Formula  Space group  Method  Remark  Result
WMnN₂(1 1 0) surface  P4/mmm  ML-r2SCAN  -  vacuum work function 3.66 eV
Sn in W at 800 K  -  ML-r2SCAN  -  grain-boundary segregation free energy ΔG_seg -1.52 eV
a-Y₂O₃-HfO₂-Al₂O₃-ZnO (molar ratio 21.8:38.1:14.3:25.9)  -  ML-r2SCAN+rVV10  a learned potential made the glass  modulus of elasticity in tension 124 GPa
amorphous Si36Y31Al25Ti8 oxide  -  ML-r2SCAN  a learned potential made the glass  estimated energy gap including band tails 3.51 eV
BL Ta₂AgF₁₂  -  ML-r2SCAN+rVV10  this method failed a lab check  work of adhesion 0.259 J/m²
a-La₂O₃-HfO₂-ZnO-SiO₂ (molar ratio 24.2:39.8:19.9:16.1)  -  ML-r2SCAN+rVV10  a learned potential made the glass  formation energy -3.40 eV atom⁻¹
cubic ScS(100) deposited on orthorhombic LaOS(110)  -  ML-r2SCAN+rVV10 with HSE06 band edges  this method failed a lab check  n-type SBH 0.96 eV
C₈H₂₀AlN₃  P-1  ML-HSE06  -  estimated band gap 5.25 eV
FeRu₄Ga₃  I4/mmm  ML-r2SCAN  -  bare plasma frequency ωpl 4.00 eV
junction between AlAsP (12.5% P) and GaAsP (43.75% P) on Al₀.₇₅Ga₀.₂₅P(001)  -  ML-HSE06 + SOC  this method failed a lab check  hole barrier from AlAs₀.₈₇₅P₀.₁₂₅ into GaAs₀.₅₆₂₅P₀.₄₃₇₅ -0.41 eV
ZnAl₅S₈  F-43m  ML-PBEsol  -  estimated band gap 0.00 eV
Nd3GaO6  Cmc21  ML-r2SCAN  -  high-frequency dielectric constant ε∞ (r2SCAN) 3.99
Ce₃LiPt₅(1 1 0) surface  I4mm  ML-r2SCAN  -  surface formation energy 0.97 J/m²
B-terminated HfB₂(0001) (aluminium diboride structure)/Rh(001) interface  -  ML-r2SCAN+rVV10  this method failed a lab check  interfacial work of separation 5.68 J/m²
W₃MoAu  P4/mmm  ML-r2SCAN  -  estimated band gap 0.00 eV
amorphous As31Si45Se24  -  ML-r2SCAN+D3  a learned potential made the glass  formation energy -0.16 eV atom⁻¹